Estimates, from a fitted model

# ML-estimated refractive index; ML-estimated bulk modulus [GPa]
AgYCs2Cl6 | 1.69 26
N2Li8HfF6 | 1.68 68
ZnNa2F4 [I4/mmm, #139] | 1.37 53
Rb2Mg2Se3O12 | 1.60 40
NbFeSr2O6 | 2.26 160
PdCl | 2.65 35
TeCl6 | 1.86 7.6
ZnBa2TeO6 | 1.98 130
AuNaC2N2 | 1.75 18
FeH3O3 | 1.90 59
Ba0.0886Pb0.5023Cd0.277Sr0.132F2 | 1.68 61
NiFe4Cs6Br20 | 2.07 14
ZnNO4Cl3 | 1.65 13
Ca0.9Cd0.1O | 1.88 120
Tl6SeBr4 | 2.58 18
V2HfLi6BaO11 | 1.88 67